Estimates, from a fitted model

For each compound: ML-estimated modulus of compression [GPa]; ML-estimated thermal conductivity [W/(m K)]; ML-estimated fusion temperature [kelvins]; ML-estimated enthalpy of formation [eV atom⁻¹]; ML-estimated mean atomic volume [Å^3]
Na2CdO2 66, 4.66, 1266, -1.45, 14.0
silver metagermanate 79, 1.15, 1026, -1.01, 14.3
Sr4TmO10Fe3 130, 3.15, 1840, -2.72, 13.7
TlCsSb2O6 68, 1.79, 1295, -1.62, 17.5
tetragonal Mn8I3O10 (I4/mmm) 73, 2.52, 1518, -1.63, 15.4
CoNaAs 47, 6.8, 1120, -0.39, 17.9
Rh4LaAs12 130, 3.96, 1460, -0.56, 18.5
Ca0.98Sr0.02CO3 70, 1.92, 1341, -2.53, 11.9
HN3 9, 3.22, 304, 0.43, 10.9
MgC2S2N2 24, 3.91, 701, -0.25, 17.3
MnSc2Si2 110, 4.47, 1826, -0.77, 16.7
Hf2BaO5 140, 3.32, 2596, -3.74, 14.2
Nb2ZnPb3O9 110, 1.23, 1418, -2.10, 13.5
Mg3B2As2H18O20 43, 1.43, 706, -1.57, 8.8
cubic Co0.8Eu0.2O (Fm-3m) 160, 3.60, 1679, -1.69, 10.9
VNbO5 80, 3.76, 1535, -2.60, 15.0